Q: What does ML-r2SCAN+rVV10 with HSE06 band edges give for CuBSe2(110) grown on Pb2ZrTiO6(110) [perovskite (100)]?
A: The valence offset (film less substrate) is 0.71 eV.

Task: estimate the ML-r2SCAN+rVV10 with HSE06 band edges result for Sr2PdO3(001) grown on Ca3SnO(110).
Answer: valence offset (film less substrate) -2.31 eV

Q: What does ML-r2SCAN+rVV10 with HSE06 band edges give for LaVO4(001) grown on InOF(011)?
A: The valence offset (film less substrate) is -0.31 eV.

Task: estimate the ML-r2SCAN+rVV10 with HSE06 band edges result for La2O2Se(01-11) grown on BaCu2O2(112).
Answer: valence offset (film less substrate) -0.03 eV

Q: What does ML-r2SCAN+rVV10 with HSE06 band edges give for Rb2S(110) grown on ZnTe(110)?
A: The valence offset (film less substrate) is -1.23 eV.

Q: What does ML-r2SCAN+rVV10 with HSE06 band edges give for R-3c Al2O3(0001) on Pmn21 Cu2MgSiS4(010)?
A: The valence offset (film less substrate) is -1.84 eV.

Task: estimate the ML-r2SCAN+rVV10 with HSE06 band edges result for HoNiSb(110) grown on LaGaO3(100) (remark: 4f levels left out).
Answer: valence offset (film less substrate) 3.92 eV

Q: What does ML-r2SCAN+rVV10 with HSE06 band edges give for hexagonal Si3N4(10-10) grown on Cu2GeSe3(010), lattice match 2?
A: The valence offset (film less substrate) is -1.78 eV.